Machine-learning estimates, not calculations

Calculations on the Mo_Hf–Ta_Hf pair in m-hafnium oxide with surrogate DFT-HSE06 (remark: shallow levels aren't counted) yield a trap depth Ec − Et (−1/−2) of 0.37 eV. Calculations on the Ba_Si–Ti_C pair in 3C-silicon carbide with ML-estimated DFT-HSE06 (remark: shallow levels aren't counted) yield a trap level Et − Ev (0/−1) of 1.98 eV.